Values estimated by a neural network for possibly hypothetical materials (not first-principles results):

When hexagonal Li3Ga (No. 194) is calculated with ML-r2SCAN meta-GGA, the reflectance (λ = 450 nm) is 47 %.